Compound & Symmetry & System & Theory & Remark & Result \\
\hline
As$_{4}$Rh$_{8}$W$_{3}$(110) surface & #87 & - & ML-DFT (r2SCAN) & - & surface energy γ 1.18 J m⁻² \\
CaNb$_{4}$O$_{11}$ & #182 & vacancy-mediated oxygen self-diffusion, ion charge: -2, path: the easiest & ML-HSE06 on a learned potential's paths & - & E$_{m}$ 0.53 eV \\
GaSb/Al0.375Ga0.625Sb on MgS0.5Te0.5(110) & - & - & ML-HSE06 with spin–orbit coupling & this method failed a lab check & band offset VBM(first layer) − VBM(second layer) 0.16 eV \\
I4mm BaSrTi2O6(100) [perovskite (110)] on P-4m2 Si3Ge(112) [diamond structure (110)] & - & - & ML-r²SCAN+rVV10 with HSE06 band edges & - & band offset VBM(film) − VBM(substrate) -3.28 eV \\
Cs(110) on SrHfO$_{3}$(001), coincidence cell 3 & - & - & ML-r²SCAN+rVV10 & this method failed a lab check & work of separation per unit area 0.41 J m⁻² \\
LiI(100) covered by TbZn(100) & - & - & ML-r²SCAN+rVV10 with HSE06 band edges & this method failed a lab check; 4f levels left out & electron barrier height 1.50 eV \\
Zr$_{3}$Co$_{3}$CuSnBi$_{2}$ & #156 & - & ML-r²SCAN+rVV10 & without LO-TO splitting & highest Γ-point phonon frequency 251 cm⁻¹ \\
amorphous Zr$_{0.36}$Ta$_{0.33}$Hf$_{0.25}$La$_{0.06}$O$_{2.135}$ & - & - & ML-r²SCAN+rVV10 & a learned potential made the glass & density (d) 7.38 g cm⁻³ \\